Task: estimate the ML-r²SCAN+rVV10 result for BaPd (010) on a gold (100) substrate, coincidence cell 4.
Answer: contact potential difference -3.02 eV

Q: What does ML-r²SCAN+rVV10 give for Pm-3m ErMg(110) on Pm-3m Sc3InN(110)?
A: The contact potential difference is 0.91 eV.

Q: What does ML-r²SCAN+rVV10 give for Im-3m Li(110) on I4/mcm Mo5Si3(101), fit 3?
A: The contact potential difference is -1.34 eV.

Task: estimate the ML-r²SCAN+rVV10 result for dimolybdenum carbide (010) on a tantalum arsenide (001) substrate, coincidence cell 2.
Answer: contact potential difference 0.02 eV

Task: estimate the ML-r²SCAN+rVV10 result for tetrapalladium sulfide (100) on a tantalum carbide (100) substrate.
Answer: contact potential difference 1.30 eV

Q: What does ML-r²SCAN+rVV10 give for BaAg2 (011) on a tantalum nitride (11-20) (P-62m) substrate?
A: The contact potential difference is -3.48 eV.

Q: What does ML-r²SCAN+rVV10 give for FeAl6 (100) on a trinickel boride (010) substrate?
A: The contact potential difference is -0.64 eV.

Task: estimate the ML-r²SCAN+rVV10 result for thorium monotelluride (100) on a tantalum nitride (10-11) (P-6m2) substrate.
Answer: contact potential difference -0.39 eV

Q: What does ML-r²SCAN+rVV10 give for ruthenium dioxide (100) on a TaRu (101) substrate?
A: The contact potential difference is 1.18 eV.

Task: estimate the ML-r²SCAN+rVV10 result for CuAl (001) on a Gd2BiO2 (001) substrate.
Answer: contact potential difference 0.11 eV

Task: estimate the ML-r²SCAN+rVV10 result for tetragonal yttrium disilicide (001) on a RuIn (110) (Pm-3m) substrate.
Answer: contact potential difference -0.07 eV

Task: estimate the ML-r²SCAN+rVV10 result for Pm-3m ScAl3(100) on Fm-3m LaSe(100).
Answer: contact potential difference 1.98 eV

Task: estimate the ML-r²SCAN+rVV10 result for titanium (10-11) on a titanium disilicide (111) (Fddd) substrate.
Answer: contact potential difference -0.54 eV

Q: What does ML-r²SCAN+rVV10 give for Pm-3m HfIr3(100) on P63mc MoN(11-20)?
A: The contact potential difference is 0.97 eV.

Task: estimate the ML-r²SCAN+rVV10 result for hafnium disilicide (010) on a gold (110) substrate.
Answer: contact potential difference -1.10 eV

Task: estimate the ML-r²SCAN+rVV10 result for Sc3InN (100) on a copper (111) substrate, coincidence cell 3.
Answer: contact potential difference -1.50 eV